Approximate values from a learned model:

C4H4ILiO5 in Pn-3 / ML-r2SCAN with spin–orbit coupling / valence-band spin-splitting coefficient α: 0.0001 eV Å
bismuth thioiodide in Pnma / ML-r2SCAN with spin–orbit coupling / SOC-induced valence-band spin splitting: 0.00 meV
AgB3S5 in Pna21 / ML-r²SCAN / maximum phonon wavenumber: 851 1/cm
Y6Zr8Ta4Al9C9 in P-62m / ML-r²SCAN / absorptive part of the interband relative permittivity at 0.75 eV: 32.7
Ca2MgB6O12 in P-1 / ML-r2SCAN shifted to the HSE06 gap / refractive index in the long-wavelength limit: 1.64
KHg(NO3)Br2 in P63/mmc / ML-r2SCAN+rVV10 shifted to the HSE06 gap / predicted absorption onset relative to the band gap: 0.374 eV
Hf2CoNiSn2Al2 in R3m / ML-r²SCAN / bulk modulus B: 122 GPa
Ba3Rh(CN)3 in P63/m / ML-r²SCAN / wavenumber of the most intense infrared band: 1828 1/cm